Approximate values from a learned model (not simulated directly).

When amorphous Sn0.7Hf0.3O2 on GaN is calculated with ML-r²SCAN with hybrid band edges (remark: a learned potential made the glass; this method failed a lab check), the ΔEc (barrier for electrons) is -0.5 eV.